Rough figures, taken from calculations and perturbed at random

formula & symmetry & system & method & remark & result \\
\hline
2H-WS2 & P63/mmc & N on S's site next to Re on W's site & approximate HSE06 hybrid DFT & the donor level of Re_W is probably too deep & binding energy (EF at the CBM, energy released on pairing) 0.04 eV \\
alpha-quartz SiO2 & - & complex of oxygen-site nitrogen and oxygen-site carbon (N_O–C_O) & approximate HSE06 hybrid DFT & C_O–N_O(+3) may not be converged; the host may rearrange around C_O–N_O(+3) & charge-state transition level (+3/+1) referenced to the VBM 0.92 eV \\
hexagonal La2O3 & - & complex of hydrogen in an interstitial position and lanthanum-site germanium (H_i–Ge_La) & approximate HSE06 hybrid DFT & the host may rearrange around Ge_La–H_i(0) & binding energy (neutral defects, energy released on pairing) 3.4 eV \\
bixbyite In2O3 & Ia-3 & Sn on In's site next to interstitial F & approximate HSE06 hybrid DFT & Sn_In–F_i(+1) is lower with its parts further apart & charge-state transition level (+1/0) referenced to the VBM 0.89 eV \\
bromellite (BeO) & - & complex of oxygen-site fluorine and beryllium-site boron (F_O–B_Be) & approximate HSE06 hybrid DFT & B_Be–F_O can rearrange into a lower defect & binding energy (B_Be′ + F_O^{×} ⇌ (B_Be-F_O)′, energy released on pairing) 2.24 eV \\
4H-SiC & P63mc & Cl on C's site next to Sc on Si's site & approximate HSE06 hybrid DFT & - & charge-state transition level (+1/0) referenced to the VBM 2.87 eV \\
ZnO & - & complex of oxygen-site nitrogen and oxygen-site nitrogen (N_O–N_O) & approximate HSE06 hybrid DFT & - & charge-state transition level (+2/−1) referenced to the VBM 1.33 eV \\
rutile TiO2 & P42/mnm, tetragonal & interstitial carbon diffusion, q=+4 & approximate HSE06 hybrid DFT & - & migration energy barrier along the [0 0 1] direction 0.71 eV \\
corundum (Al2O3) & - & complex of oxygen-site nitrogen and aluminum-site magnesium (N_O–Mg_Al) & approximate HSE06 hybrid DFT & - & charge-state transition level (+3/+2) referenced to the VBM 1.53 eV \\
CuAu-I ordered InGaAs2 & P-4m2, tetragonal & complex of a gallium vacancy defect and gallium-site silicon (Vac_Ga–Si_Ga), an ordered alloy & approximate HSE06 hybrid DFT & Si_Ga–v_Ga can rearrange into a lower defect; v_Ga can rearrange into a lower defect & binding energy (neutral defects, energy released on pairing) 1.29 eV \\
Si & - & complex of a native silicon interstitial and germanium at a substitutional site (Si_i–Ge_Si) & approximate HSE06 hybrid DFT & - & binding energy (Ge_Si^{×} + Si_i′ ⇌ (Ge_Si-Si_i)′, energy released on pairing) -0.04 eV \\
orthorhombic HfO2 & Pca21, orthorhombic & complex of hafnium-site scandium and oxygen-site fluorine (Sc_Hf–F_O) & approximate HSE06 hybrid DFT & - & binding energy (EF at the CBM, energy released on pairing) 0.13 eV \\
GaN & - & complex of a native nitrogen interstitial and gallium-site silicon (N_i–Si_Ga) & approximate HSE06 hybrid DFT & - & binding energy (neutral defects, energy released on pairing) 1.98 eV \\
cubic CaF2 & Fm-3m, cubic & complex of a native fluorine interstitial and calcium-site sodium (F_i–Na_Ca) & approximate HSE06 hybrid DFT & - & binding energy (Na_Ca′ + F_i^{×} ⇌ (Na_Ca-F_i)′, energy released on pairing) -0.15 eV \\
zinc-blende GaAs & F-43m & Cu on Ga's site next to N on As's site & approximate HSE06 hybrid DFT & - & binding energy (Cu_Ga′′ + N_As^{×} ⇌ (Cu_Ga-N_As)′′, energy released on pairing) 0.17 eV \\
monoclinic Ga2O3 & - & complex of gallium-site lithium and gallium-site lithium (Li_Ga–Li_Ga) & approximate HSE06 hybrid DFT & - & binding energy (Li_Ga′ + Li_Ga^{×} ⇌ (Li_Ga-Li_Ga)′, energy released on pairing) 1.22 eV \\
YOF & R-3m & P migration by the interstitial mechanism, rhombohedral, charge +5 & approximate HSE06 hybrid DFT & r2SCAN's barrier changed by -0.77 eV from the smaller supercell to the larger, so it may not be converged in the cell's size; In r2SCAN another form that isn't compact lies up to 0.1 eV below the one that the barrier counts from; In r2SCAN the search met a form with two or more host atoms on other elements' sites, 4.0 eV under the path's top; The r2SCAN search in 96 sites also met a path whose top is at only about 1.8 eV; The lowest form's or the saddle's largest moves, in the smaller cell and then in HSE06, add up to over 0.8 Å, so HSE06's value is less sure & migration energy in the (0 0 1) plane 2.03 eV \\
GeO2 & P42/mnm & Na migration by the interstitial mechanism, rutile, charge +1 & approximate r2SCAN meta-GGA & - & migration energy barrier along the [0 0 1] direction 0.55 eV \\
HfZrO4 & Pc & F on O's site next to Ga on Hf's site, an ordered alloy & approximate HSE06 hybrid DFT & the host may rearrange around F_O–Ga_Hf(-2) & binding energy (F_O′ + Ga_Hf′ ⇌ (F_O-Ga_Hf)′′, energy released on pairing) 0.97 eV \\
cuprite Cu2O & - & complex of hydrogen in an interstitial position and copper-site sodium (H_i–Na_Cu) & approximate HSE06 hybrid DFT & - & charge-state transition level (+1/0) under the CBM 0.76 eV \\
InGaZnO4 & P2/m & Ga on Zn's site next to Ga on Zn's site, an ordered alloy & approximate HSE06 hybrid DFT & - & binding energy (EF at midgap, energy released on pairing) -0.61 eV \\
Ta & Im-3m & H migration by the interstitial mechanism, bcc & approximate r2SCAN meta-GGA & - & Em (3D) 0.17 eV \\
AlN & - & complex of nitrogen-site sulfur and nitrogen-site sulfur (S_N–S_N) & approximate HSE06 hybrid DFT & - & binding energy (S_N^{×} + S_N^{×} + e⁻ ⇌ (S_N-S_N)′, energy released on pairing) 0.36 eV \\
h-BN & P63/mmc & B on N's site next to C on N's site & approximate HSE06 hybrid DFT & - & charge-state transition level (0/−1) referenced to the VBM 2.94 eV \\